# Estimates from a network trained on simulations for materials that may not exist (not simulated directly)

At the ML-RPBE level, the Fe20Mn3B6 (111) surface (space group Fm-3m, no. 225) shows an adsorption energy of H by RPBE of -0.57 eV.